Surrogate-model predictions

monoclinic HfO2 [P21/c], vacancy of Hf next to interstitial Be by ML-predicted HSE06 → equilibrium binding energy at the conduction band's bottom 1.5 eV